Estimates, from a fitted model

Columns: ML-estimated E_g [electron volts]; ML-estimated volume per atom [Å³]; ML-estimated Debye temperature [K]; ML-estimated thermal conductivity [W/(m K)]
Ga1.69Cu0.31Se2.65 is 1.83 24 250 2.8
La3HoSr3O9 is 5.16 16.8 370 1.3
KAuO3 is 2.27 16.0 220 2.5
GeSe0.6O0.4 is 1.56 21 220 1.5
SrSi0.95Ge0.05N2 is 4.22 13.6 450 4.3
GaAs0.98P0.02 is 1.43 23 350 22
MgHfNdAsO3 is 1.84 15.8 380 2.5
Ni0.34Co0.51V2Se4 is 0.24 18.3 270 2.1
Mo2Yb3Rb3Se10 is 0.96 28 160 1.0
Li2AgAsSe4 is 1.41 23 200 0.70
La3PrS6 is 2.29 25 290 1.3
S0.8F0.2O2 is 5.05 14.8 240 2.0
Al1.96Ga0.04Se3 is 3.08 25 270 1.7
Cd4As2Cl3 is 1.91 26 180 1.0
ZrCe6Te9Se2 is 0.68 30 210 0.68
Al1.02In1.96Ga1.02As0.2P3.8 (F-43m, No. 216) is 2.15 23 360 8
Al3InS6 is 3.31 22 310 1.3
Sn0.85Cu0.15Bi6Te10 is 0.19 33 150 0.8
MnI1.3Cl0.7O6 is 2.26 15.2 250 1.5
In1.04Ga0.96HgSe4 is 1.71 27 190 1.0
Ga1.95Cu0.11S2.89 is 2.65 21 310 2.7
SnGeH4Br4O2 is 3.33 20 150 0.75
Ca0.1Cd1.9NF is 2.54 14.9 290 3.2
Ni0.9Fe0.1B2O4 is 3.86 8.3 820 10
EuAgPO4 (Ama2, No. 40) is 2.84 13.7 310 1.9
Mn0.6Zn0.4SiSb2 is 0.73 26 250 4.1
Mo2NaNO5 is 2.61 14.3 320 2.7
RuSi0.7Ge0.3 is 0.24 13.2 450 6.8
La0.0256Al0.6144In0.13Ga0.23N is 4.03 11.5 680 9
BiCl0.6F0.4 (C2/m, No. 12) is 0.82 26 130 2.2
Cs2TeO3 is 4.09 26 150 0.9
SnSe0.9Te0.1 is 0.68 28 200 0.9